Surrogate-model predictions for materials that may not exist.

[ML-r²SCAN+rVV10] zinc-blende strontium selenide: valence-band hole effective mass = 2.47 m₀
[ML-r²SCAN+rVV10] C₁₂H₈PbGa₂O₃S₂ (P1̄): valence-band hole effective mass = 5.1 m₀
[ML-r²SCAN+rVV10] C₄H₈ClF₂NO₂ (P2₁/c): valence-band hole effective mass = 11.1 m₀
[ML-r²SCAN+rVV10] Hf1 Mo6 S8 (P1): valence-band hole effective mass = 2.00 m₀
[ML-r²SCAN] In2 Mg2 O5 (C2/m): valence-band hole effective mass = 2.16 m₀
[ML-r²SCAN+rVV10] Bi1 Sc1 Se3 (Pnma): valence-band hole effective mass = 0.96 m₀
[ML-r²SCAN] CsC2N5 (C2/c): valence-band hole effective mass = 13.4 m₀
[ML-r²SCAN] Ag1 Cu2 Se4 V1 (P4̄2m): valence-band hole effective mass = 0.70 m₀
[ML-r²SCAN+rVV10] C₉H₁₁FN₂Si₅ (P2₁): valence-band hole effective mass = 6.8 m₀
[ML-r²SCAN] Ge1 K2 Li2 O4 (Pmc2₁): valence-band hole effective mass = 6.2 m₀
[ML-r²SCAN+rVV10] Ga1 Na3 S3 (C2/m): valence-band hole effective mass = 2.12 m₀
[ML-r²SCAN+rVV10] CdGa4Sn2HgAs8 (P4/m): valence-band hole effective mass = 0.39 m₀
[ML-r²SCAN+rVV10] AlSe2 (Pm): valence-band hole effective mass = 1.00 m₀
[ML-r²SCAN+U] Bi1 Ca1 Fe1 O4 (P2₁/m): valence-band hole effective mass = 4.6 m₀
[ML-r²SCAN] Co2 Cu10 S13 Sb4 (Amm2): valence-band hole effective mass = 1.55 m₀
[ML-r²SCAN+rVV10] Cs2LiRhCl6 (P-3m1): valence-band hole effective mass = 6.0 m₀
[ML-r²SCAN] ZrH2O (R3m): valence-band hole effective mass = 0.306 m₀
[ML-r²SCAN] As1 K1 O6 Te1 (P3̄1c): valence-band hole effective mass = 11.0 m₀
[ML-r²SCAN+rVV10] Dy10 O19 (P4₂/n): valence-band hole effective mass = 4.2 m₀
[ML-r²SCAN+rVV10] Ag1 Ga1 P2 S6 (Cmm2): valence-band hole effective mass = 1.56 m₀
[ML-r²SCAN+rVV10] LiF (Fm-3m): valence-band hole effective mass = 3.5 m₀
[ML-r²SCAN+rVV10] Be1 F12 Sb2 (P1): valence-band hole effective mass = 27.0 m₀
[ML-r²SCAN+U] Ca1 Cr1 Fe2 O8 (C2/m): valence-band hole effective mass = 2.41 m₀
[ML-r²SCAN+U] Mn10Ge7Te7As2O50 (R-3): valence-band hole effective mass = 15.9 m₀
[ML-r²SCAN+rVV10] Ra2P7Cl (P21/m): valence-band hole effective mass = 1.32 m₀
[ML-r²SCAN+rVV10] Br8 Eu3 Tl2 (C2/m): valence-band hole effective mass = 35 m₀
[ML-r²SCAN+rVV10] Cl18 Cs5 Fr10 S12 Yb5 (Fm3̄m): valence-band hole effective mass = 11.5 m₀
[ML-r²SCAN+rVV10] Ag2 Fe2 Ge1 S4 (Fmm2): valence-band hole effective mass = 2.92 m₀
[ML-r²SCAN+U+rVV10] F12 Lu1 Sc1 Y2 (R3): valence-band hole effective mass = 19.4 m₀
[ML-r²SCAN+rVV10] Rb1 S4 Tl1 (P1): valence-band hole effective mass = 2.20 m₀
[ML-r²SCAN+U+rVV10] Br8 Ca4 Hg1 (R3̄m): valence-band hole effective mass = 1.99 m₀
[ML-r²SCAN+rVV10] Ca1 In1 La1 Se4 (P2₁/m): valence-band hole effective mass = 0.60 m₀